Estimated by a model fitted to DFT

R-3m RbLuO2(10-14) on Cmcm NaAlF4(010); surrogate r2SCAN+rVV10; work of separation: 0.5 J/m²
Fm-3m Cu(111) on Pm-3m TmAu(111); surrogate r2SCAN+rVV10; work of separation: 2.7 J/m²
orthorhombic Rh2O3 (010) covered by orthorhombic Mo2C (010); surrogate r2SCAN+rVV10 (remark: this method failed a lab check: work of separation); work of separation: 4.1 J/m²
orthorhombic PdSi (101) covered by hexagonal V2AlC (0001); surrogate r2SCAN+rVV10; work of separation: 4.1 J/m²
C15 HfMo2 (100) covered by hexagonal YGa2 (0001); surrogate r2SCAN+rVV10; work of separation: 3.6 J/m²
hexagonal BaAg5 (10-10) covered by anti-ThCr2Si2-type Gd2BiO2 (101); surrogate r2SCAN+rVV10; work of separation: 1.3 J/m²
L21 Co2FeAl (100) covered by hexagonal Zr3Al3C5 (0001); surrogate r2SCAN+rVV10; work of separation: 3.8 J/m²
orthorhombic Ba2ZnBi2 (011) covered by hexagonal Pd2Ge (10-10); surrogate r2SCAN+rVV10 (remark: this method failed a lab check: work of separation); work of separation: 1.8 J/m²